Cr5(PO4)4 (space group P-1), P and Cr on each other's sites, charge: 0 by ML-r²SCAN => close anti-site pair energy 3.19 eV
Y4RhS3 (space group Cmmm, #65), S and Y on each other's sites, charge: 0 by ML-r²SCAN => close anti-site pair energy 7.22 eV
MgFeCu9Ge2 (space group Cmmm, #65), Fe and Mg on each other's sites, charge: 0 by ML-r²SCAN => close anti-site pair energy 0.31 eV
ScSi2 (space group Fd-3m), Si and Sc on each other's sites, charge: 0 by ML-r²SCAN => close anti-site pair energy 3.13 eV
ordered InSb0.75P0.25 (space group P-43m, #215), P and Sb on each other's sites, charge: 0 by ML-r2SCAN+rVV10 => close anti-site pair energy -0.13 eV
BaSc6Ir (space group C2/c, #15), Sc and Ba on each other's sites, charge: 0 by ML-r²SCAN => close anti-site pair energy 0.96 eV
GeMn6Sn6 (space group P6/mmm, #191), Ge and Sn on each other's sites, charge: 0 by ML-r²SCAN => close anti-site pair energy 0.26 eV
LaRhGe (space group P-3c1, #165), Rh and Ge on each other's sites, charge: 0 by ML-r²SCAN => close anti-site pair energy 1.74 eV